NaSrNbTcO6 (F-43m), (110) surface | ML-r²SCAN | valence band maximum below the vacuum level 4.80 eV
CoGa3 on AlGaN2(000-1) | ML-r²SCAN | interface energy 1.58 J/m²
amorphous B45As18Se37 | ML-r²SCAN+rVV10 (remark: a learned potential made the glass) | ρ 4.10 g/cm^3
BNH glass (atomic ratio B:N:H = 39:34:27, density 2.491 g/cm³) | ML-r²SCAN+rVV10 (remark: a learned potential made the glass) | energy of formation -0.59 eV/atom
Re2O4Cl5 (P-1) | ML-r²SCAN | high-frequency dielectric constant 3.35
Al4Zn4SnS11 (C2) | ML-r²SCAN | bulk modulus 49.3 GPa
α-Ga2O3(0001) with a Ni overlayer | ML-r²SCAN | interface energy 2.04 J/m²
C11H16BrN (P2_1) | ML-r²SCAN | effective mass of a hole (m*h) 10.1 m0
LaMgFeSnO6 (Ima2), (010) face, from the bulk band edges | ML-HSE | valence band maximum below the vacuum level 7.21 eV
Ba2SbBr (Pnma) | ML-r²SCAN+rVV10 | effective mass of a hole (m*h) 1.50 m0
NiAl(110) (Pm-3m)/SrCaGe(101) (Pnma) stack | ML-r²SCAN+rVV10 (remark: this method failed a lab check) | separation work 1.62 J/m²
MgPdP (F-43m) | ML-r²SCAN | modulus of rigidity (G) 27.0 GPa